Estimates, from a fitted model

For each compound: ML-estimated average volume per atom [Å³]; ML-estimated Youngs modulus [gigapascals]
Ba2K3NbO6 is 18.43 67
Br2CuH4O2 is 13.76 25.9
CdNi2Sb2Ti is 18.49 121
Cl3H9Sb16 is 22.9 28.0
Br3CdLaMg2O3 (P63) is 19.12 68
BaF8H4Ho2O2 is 11.73 61
KO8PrW2 is 13.96 94
LuCu2O is 13.47 126
Cs2HIO is 32.6 14.4
CdP is 21.5 79
GeHf3N is 16.18 256
LiFeH4C2BrO6 is 11.54 40.0
MnTe8.92Se0.08 is 31.7 38.9
B2Fe3Tm is 11.37 245
AuBiF4S is 17.33 29.6
BiSc3(BO3)4 is 11.02 151
Yb0.92Sr0.08Ir2 (Fd-3m) is 17.51 197
Na2Nd2O10TeYb2 is 13.46 148
FeNiO6Y2 (P21/c) is 10.99 195
CrH4Na2O6 is 11.11 36.0
YbBaSn is 36.9 47.5
Cd3Sn2Te6 is 32.5 34.3
Cl4H16O18P6Sr is 12.34 28.6
As2C4O5F12 is 14.20 12.9